## trigonal Al2OZr6(10-12) surface in #164
ML-DFT-r2SCAN results
electron work function: 3.71 eV

## a-Mg20Al13.1Ta7.8O59.1
ML-DFT-r2SCAN results
remark: a learned potential made the glass
energy of formation: -2.97 eV atom⁻¹

## BiC3N3O in P1, (10-2) surface, from the bulk band edges
ML-DFT-r2SCAN results
valence band maximum below the vacuum level: 6.42 eV

## WP2(111) [Cmc21]/MoTe2(0001) [P63/mmc], lattice match 2
ML-r²SCAN+rVV10 results
remark: this method failed a lab check
ideal work of separation: 0.58 J/m^2

## orthorhombic B2HfO8Si2(0 4 1) surface in #55
ML-DFT-r2SCAN results
surface formation energy: 0.77 J/m^2

## orthorhombic AgMgO4Ta in #62, neutral Ag-site vacancy (V_{Ag}), Ag-rich growth conditions
ML-DFT-r2SCAN results
E_f: 0.88 eV

## monoclinic Ge3IrPb6SbTe13 in #9
ML-DFT-HSE06 results
predicted band gap: 0.84 eV

## Mn2PtAl in Cmcm, (001) surface
ML-DFT-r2SCAN results
surface formation energy: 1.61 J/m^2